ML estimates for possibly hypothetical materials:

compound  symmetry  system  theory  remark  result
melilite-type Ba2Ge2O7Zn  -  point defect Sb_{Ge}  ML-HSE06  further charges may be stable  (0/-1) acceptor level above the valence band 3.63 eV
(100) Eu2I5K surface  P21/c  -  ML-r2SCAN+rVV10  -  γ_surf 0.28 J/m²